Estimates, from a fitted model

For each compound: ML-estimated bandgap [electron volts]; ML-estimated atomic volume [Å³/atom]; ML-estimated Debye temperature [K]; ML-estimated thermal conductivity [W/(m K)]
In<sub>0.6</sub>AsRh<sub>0.4</sub>S = 1.10 20.8 290 2.9
LiS<sub>2</sub>Zn = 3.27 19.05 350 5.4
In<sub>4</sub>B<sub>3</sub>Sb<sub>8</sub>Ga = 0.37 26.5 250 3.6
As<sub>2</sub>Cu = 0.99 18.39 300 13
Sn<sub>2</sub>SbSe<sub>0.1</sub>S<sub>1.9</sub>I<sub>3</sub> = 1.60 32.9 150 0.53
Li<sub>2</sub>In<sub>2</sub>Ge<sub>0.95</sub>Sn<sub>0.05</sub>S<sub>6</sub> = 3.39 22.5 270 2.4
Li<sub>6</sub>Te<sub>3</sub>I<sub>20</sub>Br<sub>2</sub> = 1.61 36.3 120 0.43
ZnIn<sub>2</sub>Se<sub>3.12</sub>Te<sub>0.88</sub> = 1.71 28.1 200 1.9
AsKO<sub>3</sub>Sr = 4.11 17.78 290 1.5
Sr1.92Ba0.08TaInO6 = 4.03 13.55 430 3.0
ONiC<sub>4</sub>N<sub>4</sub> = 4.11 17.47 260 5.0
Sc<sub>0.05</sub>In<sub>0.95</sub>OCl = 4.04 18.95 250 4.1
MnSbS2 = 1.35 21.6 230 2.4
AgGaSe1.9S0.1 = 1.82 24.2 200 0.72
NiKCO<sub>3</sub>F = 4.43 12.46 430 2.7
triclinic PtTl<sub>4</sub>Ge<sub>2</sub>S<sub>8</sub> (P-1, No. 2) = 1.66 25.3 160 0.62